Rough figures, taken from calculations and perturbed at random

* AlN (P63mc), Cl migration by the interstitial mechanism, wurtzite, charge -1: approximate DFT-r2SCAN (remark: r2SCAN's barrier changed by +0.32 eV from the smaller supercell to the larger, so it may not be converged in the cell's size) migration barrier (within the (0 0 1) plane) 1.24 eV
* GeO2 (P42/mnm), Si migration by the interstitial mechanism, rutile, charge +2: approximate DFT-r2SCAN (remark: At the lowest form or the saddle a carrier is only weakly bound, and spreads over much of the supercell) migration barrier (along [0 0 1]) 1.62 eV
* diamond cubic Si, Sb_{Si}–Siᵢ pair: approximate DFT-HSE06 (remark: the host may rearrange around Sb_Si–Si_i(-1)) transition level above valence band (0/-1) 0.77 eV
* SiO2 (P3221), S migration by the interstitial mechanism, α-quartz, charge -2: approximate DFT-r2SCAN migration barrier (along [0 0 1]) 0.9 eV
* hexagonal BN, Mg_{B}–Si_{B} pair: approximate DFT-HSE06 transition level above valence band (+1/0) 1.13 eV
* cubic Y2O3 (Ia-3), Al on Y's site next to Si on Y's site: approximate DFT-HSE06 binding energy (positive if they attract) (between neutral defects) 0.69 eV
* alpha-Al2O3 (R-3c), Be on Al's site: approximate DFT-HSE06 transition level above valence band (+2/+1) 0.37 eV
* zinc-blende GaAs, Be_{Ga}–Si_{As} pair: approximate DFT-HSE06 transition level above valence band (-1/-2) 0.2 eV
* AlAs (F-43m), Ni migration by the interstitial mechanism, zinc-blende, charge 0: approximate DFT-r2SCAN migration barrier (in all three dimensions) 0.58 eV
* monoclinic HfO2 (P21/c), F on O's site next to Zr on Hf's site: approximate DFT-HSE06 binding energy (positive if they attract) (F_O(+1) + Zr_Hf(0) → F_O–Zr_Hf(+1)) -0.07 eV
* zircon (ZrSiO₄), F_{O}–F_{O} pair: approximate DFT-HSE06 (remark: F_O–F_O(0) has rearranged away from the named sites; the host may rearrange around F_O–F_O(0); the host may rearrange around F_O–F_O(-1)) transition level above valence band (0/-1) 6.58 eV
* monoclinic ZrO₂ (P2₁/c, monoclinic), Al_{Zr}–F_{O} pair: approximate DFT-HSE06 transition level above valence band (+1/0) 0.82 eV
* β-Ga₂O₃, Zr_{Ga}–Hᵢ pair: approximate DFT-HSE06 binding energy (positive if they attract) (between neutral defects) 0.58 eV
* CaF2 (Fm-3m), Li migration by the vacancy mechanism, fluorite-type, on Ca's site, paired with a vacancy of Ca, charge -3: approximate DFT-HSE06 (remark: The guest and the vacancy have formal charges of one sign, so they may repel, and be kept together only by the definition) migration barrier (in all three dimensions) 1.7 eV
* HfZrO₄ (Pc, monoclinic), Al_{Zr}–N_{O} pair, long-range-ordered alloy: approximate DFT-HSE06 transition level above valence band (+3/+1) 2.74 eV
* W (Im-3m), Sn migration by the vacancy mechanism, bcc, on W's site, paired with a vacancy of W: approximate DFT-r2SCAN migration barrier (in all three dimensions) 2.23 eV
* 4H-SiC (P63mc), Al on Si's site next to Al on Si's site: approximate DFT-HSE06 binding energy (positive if they attract) (Al_Si(-1) + Al_Si(-1) → Al_Si–Al_Si(-2)) -0.24 eV
* C (Fd-3m, cubic), N_{C}–S_{C} pair: approximate DFT-HSE06 binding energy (positive if they attract) (N_C(0) + S_C(+1) → N_C–S_C(+1)) 3.36 eV
* rhombohedral perovskite LaAlO₃, Hf_{Al}–Si_{Al} pair: approximate DFT-HSE06 binding energy (positive if they attract) (Hf_Al(+1) + Si_Al(+1) → Hf_Al–Si_Al(+2)) -0.6 eV
* bulk 2H-WS₂, migration of the Cl interstitial, -1 charge state: approximate DFT-r2SCAN (remark: r2SCAN's barrier changed by -0.32 eV from the smaller supercell to the larger, so it may not be converged in the cell's size) migration barrier (within the (0 0 1) plane) 1.37 eV
* zinc-blende ZnS, migration of the Ca_{Zn}–V_{Zn} pair, -2 charge state: approximate DFT-HSE06 (remark: The r2SCAN search in 216 sites also met a path whose top is at only about 1.3 eV) migration barrier (in all three dimensions) 1.38 eV
* ZB InP, Mg_{In}–Mg_{In} pair: approximate DFT-HSE06 binding energy (positive if they attract) (Fermi level at mid-gap) -0.54 eV
* cubic In₂O₃, Hf_{In}–W_{In} pair: approximate DFT-HSE06 binding energy (positive if they attract) (between neutral defects) -0.82 eV
* fcc Rh, migration of the Co_{Rh}–V_{Rh} pair: approximate DFT-r2SCAN migration barrier (in all three dimensions) 1.82 eV